compound	theory	remark	static dielectric constant
non-crystalline Si0.57Al0.43O0.24N1.03	ML-DFT (r2SCAN)	a learned potential made the glass	9.2